AlAs(110)/BaSe(100) junction
functional: ML-r²SCAN+rVV10 with HSE06 band edges
valence band offset ΔE_v (positive if lower in the substrate): 0.54 eV

AgInGa11 in C2/m, (20-1) surface
functional: ML-DFT (r2SCAN)
electron work function: 4.18 eV

KGdZnAsP in Cmc21
functional: ML-r²SCAN+rVV10
predicted energy gap: 0.89 eV

SnPt2Si2(10-10) surface in P6_3/mmc
functional: ML-BEEF-vdW, on RPBE's structures
H adsorption energy (BEEF-vdW): -0.40 eV